Mn2CoPtN (P4/mmm)
functional: ML-r²SCAN
remark: without LO-TO splitting
maximum zone-center phonon frequency (no LO-TO splitting): 614 cm^-1

Ru3Pt (Pm-3n, no. 223)
functional: ML-r²SCAN
remark: without LO-TO splitting
maximum zone-center phonon frequency (no LO-TO splitting): 218 cm^-1

BaCuO2 (Cmcm)
functional: ML-r2SCAN+U
remark: without LO-TO splitting
maximum zone-center phonon frequency (no LO-TO splitting): 563 cm^-1

Mo2B3Si (P63/mmc)
functional: ML-r²SCAN
remark: without LO-TO splitting
maximum zone-center phonon frequency (no LO-TO splitting): 780 cm^-1

Na2AgSnCl8 (P-1)
functional: ML-r2SCAN+rVV10
remark: without LO-TO splitting
maximum zone-center phonon frequency (no LO-TO splitting): 328 cm^-1

Cs3NaCr4O14 (P-1)
functional: ML-r²SCAN
remark: without LO-TO splitting
maximum zone-center phonon frequency (no LO-TO splitting): 1021 cm^-1

Lu6Mg2V4Mo6O33 (R3m, no. 160)
functional: ML-r2SCAN+U
remark: without LO-TO splitting
maximum zone-center phonon frequency (no LO-TO splitting): 837 cm^-1

Sr6SbS8 (Fm-3m, no. 225)
functional: ML-r²SCAN
remark: without LO-TO splitting
maximum zone-center phonon frequency (no LO-TO splitting): 262 cm^-1

ordered Hg0.5Zn0.5O (C2/m, no. 12)
functional: ML-r²SCAN
remark: without LO-TO splitting
maximum zone-center phonon frequency (no LO-TO splitting): 665 cm^-1

Na3AgSe2S4O2 (P2_1/m, no. 11)
functional: ML-r2SCAN+rVV10
remark: without LO-TO splitting
maximum zone-center phonon frequency (no LO-TO splitting): 1028 cm^-1

Ge2Si2OS7 (I4_1/a, no. 88)
functional: ML-r²SCAN
remark: without LO-TO splitting
maximum zone-center phonon frequency (no LO-TO splitting): 870 cm^-1

Tl2SeCl4 (I4/mmm)
functional: ML-HSEsol
remark: without LO-TO splitting
maximum zone-center phonon frequency (no LO-TO splitting): 284 cm^-1

RbBrO3 (Pmn2_1, no. 31)
functional: ML-r²SCAN
remark: without LO-TO splitting
maximum zone-center phonon frequency (no LO-TO splitting): 829 cm^-1

ZnBeSe2 (I-42d)
functional: ML-r2SCAN+rVV10
remark: without LO-TO splitting
maximum zone-center phonon frequency (no LO-TO splitting): 516 cm^-1

NaHfLu2(HPO4)2(PO4) (C2/c, no. 15)
functional: ML-r2SCAN+U
remark: without LO-TO splitting
maximum zone-center phonon frequency (no LO-TO splitting): 2568 cm^-1

ZnIn2SnP4 (I-4, no. 82)
functional: ML-r2SCANh
remark: without LO-TO splitting
maximum zone-center phonon frequency (no LO-TO splitting): 351 cm^-1

In2Ga6Sb7P (P-1, no. 2)
functional: ML-r2SCAN+rVV10
remark: without LO-TO splitting
maximum zone-center phonon frequency (no LO-TO splitting): 326 cm^-1

NaYRuH6 (F-43m, no. 216)
functional: ML-r²SCAN
remark: without LO-TO splitting
maximum zone-center phonon frequency (no LO-TO splitting): 1889 cm^-1

Ba3Mn2RuO9 (Pc, no. 7)
functional: ML-r2SCAN+U
remark: without LO-TO splitting
maximum zone-center phonon frequency (no LO-TO splitting): 736 cm^-1

Fr2RbF3 (Immm, no. 71)
functional: ML-r²SCAN
remark: without LO-TO splitting
maximum zone-center phonon frequency (no LO-TO splitting): 223 cm^-1

Bi3InO6 (Cmc2_1, no. 36)
functional: ML-r2SCANh
remark: without LO-TO splitting
maximum zone-center phonon frequency (no LO-TO splitting): 615 cm^-1

Cs7Sr7YGa8F48 (P-1, no. 2)
functional: ML-r²SCAN
remark: without LO-TO splitting
maximum zone-center phonon frequency (no LO-TO splitting): 571 cm^-1

Li2InIO6 (R3, no. 146)
functional: ML-r²SCAN
remark: without LO-TO splitting
maximum zone-center phonon frequency (no LO-TO splitting): 752 cm^-1

La4As4O11Se (P1, no. 1)
functional: ML-r2SCAN+D4
remark: without LO-TO splitting
maximum zone-center phonon frequency (no LO-TO splitting): 747 cm^-1